Estimates, from a fitted model

# ML-estimated fundamental band gap [electron-volts]; ML-estimated melting point T_m [K]; ML-estimated Young's modulus [GPa]
ScAu0.8Cu0.2Sn is 0.31 1544 120
Sr₀.₀₁Be₀.₉₉Zn₃Te₄ is 2.6 1385 67
SnY₃PrSe₇ is 1.3 1580 79
HgI₀.₉H₀.₁Br is 2.6 467 16
PbAu₅KO₉ is 1.7 1153 80
Cr3IO4 is 2.0 2001 130
Tl2Be3S4 is 2.6 1271 60
PdN₂O₆ is 2.2 528 29